Q: What does ML-r2SCAN give for the (11-1) surface of Na2BiNpSe4 (P2/m)?
A: The r2SCAN-calculated adsorption energy E_ads for NH₃ is -0.73 eV.

Task: estimate the ML-r2SCAN result for a neutral Mg vacancy in MgPd5Ga (P4/mmm) (Mg-rich).
Answer: formation enthalpy 3.46 eV

Q: What does ML-r2SCAN with HSE06's shift give for amorphous Si77Ni23 oxide (remark: a learned potential made the glass; this method failed a lab check)?
A: The predicted Tauc-plot optical bandgap is 5.39 eV.

Task: estimate the ML-r2SCAN result for ScPt₅S₈(111) (F4̄3m).
Answer: γ_surf 0.55 J m⁻²

Q: What does ML-HSE06 give for Na₃Li(CO₃)₂(201̄) (C2/m) (from the bulk band edges)?
A: The IP is 6.03 eV.

Task: estimate the ML-r2SCAN+rVV10 result for a-BCNH (atomic ratio B:C:N:H = 46:15:10:29, density 2.799 g/cm³) (remark: a learned potential made the glass).
Answer: ΔEf 0.10 eV/atom

Q: What does ML-r2SCAN give for Ac3InO6 (I213) (temperature: 300)?
A: The Tr(κL)/3 of the isotopically pure material at 300 K (BTE, r2SCAN functional) is 3.4 W/m-K.

Task: estimate the ML-r2SCAN result for CrRu₂In(100) (P4₂/mmc).
Answer: γ_surf 1.85 J m⁻²

Q: What does an ML model of a learned potential give for amorphous Si₂₆.₃La₈.₈Mg₄.₈O₃₉.₇N₂₀.₅?
A: The mass density (ρ) is 3.74 g cm⁻³.

Task: estimate the ML-DD-RSH-CAM result for V_Se in Sc₂Te₂Se (P6₃/mmc) (remark: further charges may be stable).
Answer: (0/+) charge transition level above the VBM 0.82 eV

Q: What does ML-r2SCAN give for Ba4Mg20MnHg12 (P3m1)?
A: The Drude plasma frequency is 2.75 eV.

Q: What does ML-r2SCAN+U give for SrNi2F6 (P3m1)?
A: The predicted electronic band gap is 4.98 eV.